Machine-learning estimates, not calculations

At the estimated HSE06 level, a Hf–Al defect pair (Hf(Ti)–Al(Ti)) in rutile O₂Ti shows a binding energy Eb for (Al(Ti)–Hf(Ti))⁺ formed from Al(Ti)⁺ + Hf(Ti)⁰ (energy released on pairing) of 0.04 eV.

According to ML-estimated HSE06, a Fe–C defect pair (Feᵢ–C(O)) in monoclinic O₂Zr has a binding energy Eb for (C(O)–Feᵢ)²⁻ formed from C(O)²⁻ + Feᵢ⁰ (energy released on pairing) of 0.55 eV.

According to estimated HSE06, a Na–Ba defect pair (Na(Y)–Ba(Y)) in cubic O₃Y₂ (Ia3̄) has a binding energy Eb for (Ba(Y)–Na(Y))⁰ formed from Ba(Y)⁰ + Na(Y)⁰ (energy released on pairing) of 1.1 eV.

At the surrogate HSE06 level, a vacancy–Mg defect pair (V(N)–Mg(Ga)) in hexagonal GaN shows a binding energy Eb for (Mg(Ga)–V(N))²⁺ formed from Mg(Ga)⁻ + V(N)³⁺ (energy released on pairing) of 1.63 eV.

According to ML-predicted HSE06, a N–Ca defect pair (N(O)–Ca(La)) in hexagonal La₂O₃ has a binding energy Eb for Fermi level in the middle of the gap (energy released on pairing) of -0.25 eV.

According to ML-HSE06, Al on Ga's site next to O on As's site in zinc-blende GaAs (F-43m) has a binding energy Eb for Fermi level at the valence band maximum (energy released on pairing) of 0.4 eV.

At the ML-HSE06 level, a defect pair of interstitial vanadium and interstitial vanadium in Si-I shows a binding energy Eb for (vanadiumᵢ–vanadiumᵢ)⁰ formed from vanadiumᵢ⁰ + vanadiumᵢ⁰ (energy released on pairing) of 1.5 eV.

According to ML-HSE06, a W–Sb defect pair (W(Al)–Sb(Al)) in zinc blende AlAs (F4̄3m) has a binding energy Eb for (Sb(Al)–W(Al))²⁺ formed from Sb(Al)⁺ + W(Al)⁺ (energy released on pairing) of 0.03 eV.

At the ML-HSE06 level, Si on Al's site next to interstitial C in α-Al2O3 (R-3c) shows a binding energy Eb for (Si(Al)–Cᵢ)³⁻ formed from Si(Al)⁻ + Cᵢ²⁻ (energy released on pairing) of 1.8 eV.

At the ML-predicted HSE06 level, a Ni–Hf defect pair (Niᵢ–Hf(Ga)) in β-Ga₂O₃ shows a binding energy Eb for (Hf(Ga)–Niᵢ)³⁺ formed from Hf(Ga)⁺ + Niᵢ²⁺ (energy released on pairing) of -0.95 eV.

At the ML-HSE06 level, a Co–Mn defect pair (Coᵢ–Mn(Al)) in 2H-AlN shows a binding energy Eb for Fermi level in the middle of the gap (energy released on pairing) of 1.11 eV.

At the ML-estimated HSE06 level, a Mn–H defect pair (Mnᵢ–Hᵢ) in rutile O₂Sn (P4₂/mnm) shows a binding energy Eb for (Hᵢ–Mnᵢ)³⁺ formed from Hᵢ⁺ + Mnᵢ²⁺ (energy released on pairing) of -0.54 eV.

At the ML-estimated HSE06 level, a N–Au defect pair (N(C)–Au(Si)) in 4H-CSi shows a binding energy Eb for neutral pair from neutral constituents (energy released on pairing) of 3.69 eV.

According to ML-estimated HSE06, a Sc–Sb defect pair (Sc(Si)–Sb(Si)) in zinc blende GeSi (F4̄3m) (modeled as an ordered alloy) has a binding energy Eb for (Sb(Si)–Sc(Si))⁰ formed from Sb(Si)⁺ + Sc(Si)⁻ (energy released on pairing) of 0.22 eV.

At the ML-predicted HSE06 level, K on Ge's site next to interstitial K in diamond-cubic Ge (Fd-3m) shows a binding energy Eb for (K(Ge)–Kᵢ)⁻ formed from K(Ge)²⁻ + Kᵢ⁺ (energy released on pairing) of 0.96 eV.

According to ML-HSE06, Cl on As's site next to Na on Ga's site in CuAu-I ordered InGaAs2 (P-4m2) (an ordered alloy) has a binding energy Eb for Fermi level at the conduction band minimum (energy released on pairing) of 1.91 eV.

According to ML-predicted HSE06, a defect pair of interstitial vanadium and interstitial Mn in rhombohedral perovskite AlLaO₃ has a binding energy Eb for (Mnᵢ–vanadiumᵢ)⁻ formed from Mnᵢ⁻ + vanadiumᵢ⁰ (energy released on pairing) of 0.94 eV.

At the estimated HSE06 level, Mo on In's site next to interstitial H in bixbyite In2O3 (Ia-3) shows a binding energy Eb for Fermi level at the host's own trapped hole's level (energy released on pairing) of -0.93 eV.

According to estimated HSE06, a vacancy–Sb defect pair (V(Mg)–Sb(Mg)) in magnesium oxide (MgO) (Fm3̄m) has a binding energy Eb for (Sb(Mg)–V(Mg))⁺ formed from Sb(Mg)³⁺ + V(Mg)²⁻ (energy released on pairing) of 2.73 eV.

According to ML-estimated HSE06, a Ta–Si defect pair (Ta(Hf)–Si(O)) in m-HfO₂ has a binding energy Eb for (Si(O)–Ta(Hf))³⁻ formed from Si(O)²⁻ + Ta(Hf)⁻ (energy released on pairing) of 0.38 eV.

At the ML-estimated HSE06 level, a Na–Cl defect pair (Naᵢ–Clᵢ) in zinc telluride (ZnTe) (F4̄3m) shows a binding energy Eb for (Clᵢ–Naᵢ)²⁺ formed from Clᵢ⁺ + Naᵢ⁺ (energy released on pairing) of -0.05 eV.

At the surrogate HSE06 level, a Be–S defect pair (Beᵢ–S(N)) in β-N₄Si₃ (P6₃/m) shows a binding energy Eb for neutral pair from neutral constituents (energy released on pairing) of 1.03 eV.

According to estimated HSE06, a defect pair of interstitial vanadium and a P vacancy in zinc blende InP (F4̄3m) has a binding energy Eb for Fermi level in the middle of the gap (energy released on pairing) of 1.18 eV.

According to ML-estimated HSE06, a S–Br defect pair (S(N)–Br(N)) in h-BN has a binding energy Eb for (Br(N)–S(N))⁺ formed from Br(N)⁰ + S(N)⁺ (energy released on pairing) of 0.22 eV.

According to ML-estimated HSE06, a Cl–C defect pair (Clᵢ–Cᵢ) in C (Fd3̄m) has a binding energy Eb for Fermi level at the valence band maximum (energy released on pairing) of 2.64 eV.

At the estimated HSE06 level, a Ni–In defect pair (Niᵢ–In(Zn)) in wurtzite OZn (P6₃mc) shows a binding energy Eb for neutral pair from neutral constituents (energy released on pairing) of 0.03 eV.

According to estimated HSE06, a Mn–Na defect pair (Mnᵢ–Na(Hf)) in hafnium zirconium oxide (HfZrO₄) (Pc) (modeled as an ordered alloy) has a binding energy Eb for (Na(Hf)–Mnᵢ)²⁻ formed from Na(Hf)³⁻ + Mnᵢ⁺ (energy released on pairing) of 1.22 eV.

At the estimated HSE06 level, a Na–Mn defect pair (Naᵢ–Mnᵢ) in N₂OSi₂ (Cmc2₁) shows a binding energy Eb for (Mnᵢ–Naᵢ)³⁺ formed from Mnᵢ²⁺ + Naᵢ⁺ (energy released on pairing) of -1.1 eV.

At the surrogate HSE06 level, a C–Be defect pair (C(O)–Be(Si)) in alpha-quartz O₂Si (P3₂21) shows a binding energy Eb for (Be(Si)–C(O))⁰ formed from Be(Si)⁰ + C(O)⁰ (energy released on pairing) of 5.38 eV.

According to ML-predicted HSE06, a vacancy–Zr defect pair (V(O)–Zr(Be)) in wurtzite BeO (P6₃mc) has a binding energy Eb for (Zr(Be)–V(O))⁴⁺ formed from Zr(Be)²⁺ + V(O)²⁺ (energy released on pairing) of -1.92 eV.

At the ML-HSE06 level, La on Zn's site next to interstitial H in zinc-blende ZnSe (F-43m) shows a binding energy Eb for Fermi level in the middle of the gap (energy released on pairing) of -0.17 eV.

According to ML-predicted HSE06, a Si–F defect pair (Si(As)–F(As)) in cubic AsB has a binding energy Eb for (F(As)–Si(As))²⁻ formed from F(As)⁻ + Si(As)⁻ (energy released on pairing) of 0.01 eV.